Formula, Method, Remark, Electron barrier [eV]
Ca5Si3 contact to 4H-SiC(0001), ML-r2SCAN with HSE06 band edges, this method failed a lab check, 1.10
CoGa on O-terminated diamond(001), ML-r2SCAN with HSE06 band edges, this method failed a lab check, 3.39
LaPt2 contact to BAs(001), ML-r2SCAN with HSE06 band edges, this method failed a lab check, 1.28
TaIr on InP(110), ML-r2SCAN with HSE06 band edges, this method failed a lab check, 0.27
ErAu contact to 3C-SiC(110), ML-r2SCAN with HSE06 band edges, this method failed a lab check; 4f levels left out, 0.72
Pt2Ga3 contact to β-Ga2O3(-201), ML-r2SCAN with HSE06 band edges, this method failed a lab check, 0.58
La3S4 contact to β-Ga2O3(001), ML-r2SCAN with HSE06 band edges, this method failed a lab check, -0.12
Nb3Te contact to AlN(0001), ML-r2SCAN with HSE06 band edges, this method failed a lab check, 2.27